formula	functional	remark	electron barrier from the first layer into the second [eV]
GaAs–In0.75Ga0.25As0.3125P0.6875 heterointerface, (001) orientation, at the in-plane lattice constant of GaP	ML-HSE06 with spin–orbit coupling	this method failed a lab check	-0.38